Approximate values: calculated results with some random noise added.

Next is boron replacing germanium or silicon at the interface between the Ge layer and the Si0.25Ge0.75(001) substrate (impurity sheet density 1.59×10¹⁴ cm⁻²) (remark: the alloy is an ordered stand-in), where approximate r2SCAN puts the energy relative to the main interface site (in place of Ge, in the interior of Si0.25Ge0.75) at about 0.11 eV.
As for crystalline Ir3Al on an amorphous HfSiO4 substrate, interfacial oxygen 4.5 nm⁻² (remark: a learned potential made the glass), the unrelaxed work of separation with approximate r2SCAN comes out at 1.52 J/m².
For N interstitial migration in θ-aluminum(III) oxide (C2/m, -1 charge state), we find the approximate r2SCAN migration barrier (along [0 1 0]) to be 0.30 eV.
Going by approximate HSE06, the energy relative to the main interface site (in place of P, in the fourth atomic layer of InP) for N in place of As or P at the interface of In0.5Ga0.5As on InP(001) (1.43×10¹⁴ per cm²) should be about -0.05 eV.
At the approximate r2SCAN level, the upper bound on the migration barrier (in all three dimensions) for Mg migration by the vacancy mechanism in AlN (P63mc, wurtzite, on Al's site, paired with a vacancy of Al, charge -4) (remark: The guest and the vacancy have formal charges of one sign, so they may repel, and be kept together only by the definition) is about 3.1 eV.
Result for Pb in place of Ge or Si at the interface of Si0.5Ge0.5 on Si(111) (1.95×10¹⁴ per cm²) (remark: the alloy is an ordered stand-in), approximate r2SCAN level, partition energy (inside Si0.5Ge0.5 less inside Si): about -0.03 eV.
In the approximate HSE06 description of C on As's site next to interstitial H in CuAu-I ordered InGaAs2 (P-4m2, an ordered alloy), the binding energy (positive if they attract) (between neutral defects) is 2.07 eV.
